Machine-learning estimates, not calculations

## P63/mmc Cd(10-10) on P63/mmc MoTe2(0001)
estimated r2SCAN+rVV10 results
remark: this method failed a lab check: work of separation
interfacial work of separation: 0.48 J/m^2

## Os(0001)/SiO2(100) (rutile type) interface
estimated r2SCAN+rVV10 results
remark: this method failed a lab check: a work of adhesion's change between two substrates
interfacial work of separation: 0.46 J/m^2

## WC-type ZrTe(11-20)/trigonal AgScSe2(10-12) interface
estimated r2SCAN+rVV10 results
remark: this method failed a lab check: work of separation
interfacial work of separation: 1.16 J/m^2

## β-Co(111)/cubic TiW(111) [bcc (111)] interface
estimated r2SCAN+rVV10 results
interfacial work of separation: 4.06 J/m^2

## hexagonal Cr2AlC(0001)/face-centered cubic Ac(100) interface
estimated r2SCAN+rVV10 results
interfacial work of separation: 2.75 J/m^2

## P-3m1 La2O2Se(01-11) on P63mc PbI2(0001)
estimated r2SCAN+rVV10 results
interfacial work of separation: 0.23 J/m^2

## face-centered cubic Pt(110)/hexagonal MoC(10-11) interface
estimated r2SCAN+rVV10 results
interfacial work of separation: 4.68 J/m^2

## hexagonal Nd2O3(01-11)/rhombohedral ZnPtF6(01-12) interface
estimated r2SCAN+rVV10 results
interfacial work of separation: 1.46 J/m^2

## rhombohedral ZnSnF6(01-12)/trigonal GeO2(10-10) interface
estimated r2SCAN+rVV10 results
interfacial work of separation: 1.91 J/m^2

## cubic YNiBi(110)/tetragonal CuInSe2(110) interface
estimated r2SCAN+rVV10 results
interfacial work of separation: 1.33 J/m^2

## cubic KBr(110)/cubic C(111) interface
estimated r2SCAN+rVV10 results
interfacial work of separation: 0.39 J/m^2

## hexagonal VB2(10-12)/monoclinic MgGeO3(110) interface
estimated r2SCAN+rVV10 results
remark: this method failed a lab check: work of separation
interfacial work of separation: 1.49 J/m^2